Ti2NbB4 (Immm); ML-r2SCAN; bulk modulus: 255 GPa